Estimates, from a fitted model

Table. ML-estimated electrical resistivity [μΩ·cm].
TiGeAs: 41
Zr2In: 70
Ba3Rh4Sn13: 120
Cmcm CePtIn3.68Zn0.32: 43
Ga3Ni: 25
Pa-3 Rh0.0485Ir0.9215Te2: 150
Fd-3m BaCo2Te4: 240
Os2Sn2O7: 300
TlSb2: 140
Co2HoSn2: 40
Ca5NiSn3: 100
GdSiIr3: 120
Pm-3m YNi3H: 30
CrNbTe5: 150
PrCrB4: 110
P-6 Tb2P7Ru12: 90
Mg1.8Ga0.2Ir5AlB2: 18
SiPd3: 51
Al11Pt2: 32
Ag(NiS)2: 61
BaFe2Sb3As: 270
Al71Ge29: 27
LaCo2O2: 120
Hf1.7O0.3Ni12P7: 160